Formula  Functional  Remark  Mass density (ρ) [g/cm3]
amorphous Ni69B23Ti8  ML-r2SCAN meta-GGA  a learned potential made the glass  7.93